Read every value below as a machine-learned estimate of what the stated method would give, not as a calculation or measurement. Some random noise has been added.

The predicted interface segregation energy (lowest-energy interface site minus semiconductor bulk site) for the F_i defect placed at the Sc3In-on-Si(110) interface (remark: an idealized interface), using ML-r²SCAN, is about -2.8 eV.
Modelling Zn(0001) on C-terminated WC(0001) (tungsten carbide type) with 13.7 Cl atoms per square nanometre where the two meet (remark: not checked against measurements) with ML-r²SCAN, one finds that the work of separation (relaxed, with the impurity staying on whichever surface gives the lower energy) is 0.1 J/m2.
For the neutral-pair binding energy for one Nb atom adsorbed on the sheet in the first coordination shell of a vacancy left by a missing Se atom in 1L WSe2, the ML-HSE06 value is 2.79 eV.
According to ML-HSE06, the binding energy (positive if they attract) (between neutral defects) for a complex of a B interstitial and a Sn substitutional on Hf in zircon-type HfO4Si equals 2.1 eV.
For the interfacial work of separation (both surfaces relaxed, impurity retained by the one that binds it more strongly) for an interface holding a sheet density of 1.4e15 B atoms per cm² between Tl(0001) and MoSi2(101) (molybdenum disilicide type) (remark: this method has passed no lab check, and failed one on pairs that react), the ML-r2SCAN+rVV10 value is about 0.84 J/m2.
In the ML-HSE06 description of the Au adatom next to one Ga atom in place of a host W atom in 1L WSe2, the binding energy (drop in energy from two distant neutral defects to one neutral pair) is about 1.1 eV.
When one Ni atom in an interstitial position added to a vacancy whose nearest neighbours include three In in silicon (remark: all defects neutral) is treated with ML-HSE06, the interstitial-to-cluster binding energy is about 1.32 eV.
Using ML-r²SCAN, we find that the relaxed work of separation (cost per unit area of detaching the film, with the impurity on the more favourable face) for the Al(111)-on-B-terminated AlB2(0001) (aluminium diboride type) interface carrying 1.1e15 H atoms per square centimetre (remark: not checked against measurements) is 0.8 J/m2.
In the ML-HSE06 description of the vacancy-dopant cluster SeB3V in diamond cubic silicon, the overall cluster binding energy (all species neutral, positive when more stable than the fully separated parts) is 5.0 eV.
ML-r²SCAN | a single Cl interstitial at the Si(111) face beneath a layer of Y (remark: an idealized interface) | segregation energy (energy change on moving the dopant from inside the semiconductor to its most stable interface site) | -5.41 eV
Question: For Si containing the Nb_i defect attached to a monovacancy with one Bi substituted in its first shell, what is the incremental binding energy (separate cluster and interstitial minus the combined complex, all neutral) in ML-HSE06? Answer: about 2.84 eV.
System: the Ga2V complex in diamond-cubic germanium (Fd-3m) with the Nb interstitial attached; functional: ML-HSE06; sequential binding energy (energy with which the preformed neutral cluster holds one further neutral interstitial): 2.69 eV.
The ML-HSE06 value of the capture energy (drop in energy on adding one neutral interstitial to the neutral cluster) for a single Au interstitial added to the Mg4V cluster in Si is 4.6 eV.
Method: ML-r²SCAN; property: minimum segregation energy (interface minus semiconductor interior, at the most favourable site); structure: the Ta_i defect sitting between the Cu (fcc) film and the SiGe(110) surface (remark: an idealized interface); value: -1.96 eV.
If ML-HSE06 is used for Ga on Si's site next to interstitial B in zinc-blende SiGe (F-43m, an ordered alloy), the resulting binding energy (isolated defects minus complex) for neutral defects is 1.2 eV.
